Machine-learning estimates, not calculations

With ML-predicted HSE06 hybrid DFT, we obtain for Li on Hf's site next to Sr on Hf's site in HfO2 [Pca21] a binding energy (positive if they attract) (Li_Hf(0) + Sr_Hf(-2) → Li_Hf–Sr_Hf(-2)) of 1.28 eV.